Estimates for ideal, clean interfaces

Q: What does estimated r2SCAN+rVV10 give for Co3O4(100) (Fd-3m)/LiCl(100) (Fm-3m)?
A: The work of separation is 0.83 J/m2.

Task: estimate the estimated r2SCAN+rVV10 result for Pnma Ni2Si(001) on P42/n Nb3Si(110).
Answer: work of separation 4.72 J/m2